Machine-learning estimates, not calculations

At the ML-estimated r2SCAN+rVV10 level, PdCoO2(01-15) with a Mn2Au(110) overlayer shows a work of separation of 2.9 J/m^2.
At the ML-estimated r2SCAN+rVV10 level, P21/c Sr2B2O5(101) on R-3m B6P(10-11) shows a work of separation of 0.4 J/m^2.
According to ML-estimated r2SCAN+rVV10, P63/mmc Zr2N2S(0001) on P-6m2 InSe(0001) has a work of separation of 0.3 J/m^2.
At the ML-estimated r2SCAN+rVV10 level, ZrSi(010) with a TiN(100) overlayer shows a work of separation of 1.3 J/m^2.